{"compound": "a-Si₀.₅Ti₀.₃₈La₀.₁₂O₁.₀₇₃N₀.₅₇₈", "method": "an ML model of a learned potential", "mass density ρ_m [g/cm³]": 3.83}
{"compound": "amorphous Si78V22 oxide", "method": "an ML model of a learned potential", "mass density ρ_m [g/cm³]": 2.42}
{"compound": "a-(Al₂O₃)₀.₄₂₅(SiO₂)₀.₅₀₇(La₂O₃)₀.₀₆₇", "method": "an ML model of a learned potential", "mass density ρ_m [g/cm³]": 3.02}
{"compound": "a-Ge₁₄Sb₁₄Te₅₈Se₁₄", "method": "an ML model of a learned potential", "mass density ρ_m [g/cm³]": 5.41}